Estimates, from a fitted model

# ML-estimated static dielectric constant; ML-estimated Young's modulus [GPa]
Al0.63Sc0.37N: 17.9, 240
PbHf0.31Ti0.69S3: 82, 54
MgSiSnO5 (C2/c): 10.3, 176
TaTiGaO6: 35.8, 267
RbYb0.25Au0.75O2 (Cmcm): 8.0, 53
AlSrPO (P6_3mc): 11.5, 116
DySI: 9.4, 35.7
aluminum monoselenide: 8.4, 45.1
Lu1.98Tm0.02O3: 11.6, 195
LaSr2AsO6: 16.7, 144
NBrO3: 5.2, 17.4
Ca4PrFe3O10: 20.5, 150
NiNa2Se2: 11.9, 41.7
Rb2TeI5.82Cl0.18: 9.4, 16.2
NbDy2LaO7: 27.0, 186
ZnDyB5O10 (P2_1/c): 8.4, 222
Ni4Cr3MnDy2O18: 9.5, 122
SrZrGe3B2O12: 9.9, 130
Nb2Mg4S9: 15.5, 80
Y2NiO4: 18.9, 183
ZrCa2Si2O8 (P4bm): 14.3, 123
LiBaPO4: 9.2, 83
SiMo2O8: 7.8, 86
MnCo3Pb3Se10: 23.4, 51